Neural-network predictions (not first-principles results).

When the (100) Y₃Mn₃Ga₈ surface [No. 71] is calculated with ML-r2SCAN meta-GGA, the work function φ is 4.17 eV. When amorphous Pb₀.₇H₀.₁₉Zr₀.₁₁ (density 1.954 g/cm³) is calculated with ML-r2SCAN meta-GGA (remark: a learned potential made the glass), the static dielectric constant ε_0 is 21.5. We ran ML-r2SCAN meta-GGA on Ge₉O₃N₁₀ [No. 173] and found that its average electron effective mass is 0.31 m_e. When GeH3Cl [P21/c] is calculated with ML-r2SCAN+rVV10, the elastic shear modulus is 4.20 GPa. When amorphous Se₀.₆₁Te₀.₃₉ is calculated with ML-r2SCAN+rVV10 (remark: a learned potential made the glass), the elastic modulus (E) is 15.6 GPa. We ran ML-r2SCAN+rVV10 with HSE06 band edges on a film of LaOF(100) on TiO₂(110) [P4₂/mnm] and found that its VBM of LaOF relative to TiO₂ is 0.25 eV. We ran ML-r2SCAN meta-GGA on the S–La antisite pair in LaYS₂ [No. 113] (charge: 0) and found that its ΔE for site exchange of a nearby atom pair is 7.06 eV. We ran ML-r2SCAN+rVV10 with HSE06 band edges on a film of Y₂Ti₂O₇(110) on Ge(110) and found that its VBM of Y₂Ti₂O₇ relative to Ge is -3.83 eV. When Rb₂SiS₃ [No. 12] is calculated with ML-HSE06 hybrid DFT, the ε_inf is 3.26. When Bi₃(P₂O₇)₂ [No. 14] is calculated with ML-HSE06 hybrid DFT, the estimated band gap is 0.07 eV. We ran ML-r2SCAN+rVV10 on Si₂₁.₅B₁₂.₅Al₉O₁₉.₉N₃₇ glass (remark: a learned potential made the glass) and found that its mass density is 2.71 g cm⁻³. We ran ML-r2SCAN+rVV10 on V(110) on Hf-ended SrHfO3(101) (orthorhombic perovskite structure) (remark: this method failed a lab check) and found that its ideal work of separation (W_sep) is 2.10 J/m2. When amorphous W₀.₇₃Hf₀.₂₇Ox is calculated with ML-r2SCAN+rVV10 (remark: a learned potential made the glass), the mass density is 6.00 g cm⁻³. We ran ML-r2SCAN meta-GGA on Tb₂Fe₁₅Sn₂ [No. 166] and found that its plasma energy is 2.97 eV. We ran ML-r2SCAN with HSE06's shift on amorphous Si₀.₅₈K₀.₄₂Ox (remark: a learned potential made the glass; this method failed a lab check) and found that its estimated E_Tauc is 5.72 eV. When Zr₄BC [No. 7] is calculated with ML-DFT (PBEsol), the elastic shear modulus is 68 GPa. When the (001) La₂TiO₅ surface [No. 62] (from the bulk band edges) is calculated with ML-r2SCAN meta-GGA, the ionization potential (IP) is 5.37 eV. We ran ML-r2SCAN+rVV10 on Ag₃NbTe₃S [No. 160] (absolute temperature 300 K) and found that its phonon thermal conductivity of the isotopically pure crystal is 2.13 W/m-K. We ran ML-HSE06 + SOC on the InP–ZnTe heterointerface on InP(001) (remark: this method failed a lab check) and found that its CBM of ZnTe relative to InP is 1.11 eV. We ran ML-HSE06 + SOC on AlAs/AlAs0.75Sb0.25 on GaAs(001) (remark: this method failed a lab check) and found that its VBM of AlAs relative to AlAs₀.₇₅Sb₀.₂₅ is -0.53 eV. We ran ML-r2SCAN+rVV10 on a film of ZnSiN₂(010) on RbLaO₂(101̄1), fit 2 (remark: this method failed a lab check) and found that its separation work is 1.21 J/m2. We ran ML-HSE06 hybrid DFT on SrMo₂(PS₄)₃ [No. 2] and found that its estimated band gap is 1.47 eV. When I4/mmm Gd2BiO2(001) on Pca21 ZrO2(100) is calculated with ML-r2SCAN+rVV10 with HSE06 band edges (remark: this method failed a lab check; 4f levels left out), the φ_Bn is 0.85 eV. When Fr₂YAgCl₆ [No. 162] is calculated with ML-r2SCAN meta-GGA, the average electron effective mass is 0.64 m_e.